Surrogate-model predictions

Fm-3m Cu(111) on F-43m GaN(110); surrogate r2SCAN+rVV10 (remark: this method failed a lab check: work of separation); ideal work of separation (W$_{sep}$): 1.9 J m-2
cubic Nb$_3$Sn(110)/orthorhombic HfSi$_2$(001) interface; surrogate r2SCAN+rVV10; ideal work of separation (W$_{sep}$): 4.2 J m-2
Fm-3m NiSi2(110) on P4132 Mo3Al2C(110); surrogate r2SCAN+rVV10; ideal work of separation (W$_{sep}$): 3.1 J m-2
hexagonal LaGa$_2$(10$\bar{1}$1)/hexagonal NiAs(10$\bar{1}$0) interface; surrogate r2SCAN+rVV10; ideal work of separation (W$_{sep}$): 1.9 J m-2